Estimates, from a fitted model

For each compound: ML-estimated minimum direct gap [eV]; ML-estimated band gap [eV]; ML-estimated bulk modulus [GPa]
GaP₀.₉₁Bi₀.₀₉ (F4̄3m), 1.79 1.72 80
Ge₀.₉₇In₀.₀₃Se, 1.11 1.17 34
LaNb3O9, 3.72 3.39 150
K₂NaBiBr₀.₈₉I₅.₁₁, 2.71 2.00 13
ZnMo₃Pb₃O₁₃, 3.79 3.46 58
InP₀.₉₃Bi₀.₀₇, 1.23 1.06 67
Cs₂AgBiBr₅.₂I₀.₈, 2.51 2.23 22
SnSiO₄, 5.24 4.93 130
TaZnO₃, 3.09 2.95 130
Rb₄TiO₄, 4.41 3.93 34
cesium tetrabromopalladate(II), 2.81 1.95 11
CsSn₀.₁₈Ge₀.₈₂Br₃, 1.81 2.35 14
Al₂P₂Fe₂NiSe₁₀, 1.11 1.28 36
Na₂PdN₂, 1.83 1.09 57
W₄O₁₁, 2.06 2.52 150
AgBi(AsSe₃)₂, 1.07 1.02 36
Al₀.₅₆In₀.₄₄P, 2.54 2.32 79
SiIS, 3.31 3.05 12
RbLu₃Cr₂O₈(OH)₆, 3.55 2.68 53
Ga₄SiC₄, 2.60 2.01 150
GeO₀.₃₅Se₀.₆₅, 1.53 1.51 30
Rb₂AgBiBr₆, 2.64 2.10 23
LaMoN₃, 1.91 1.08 160
NaRhS2, 1.78 1.21 74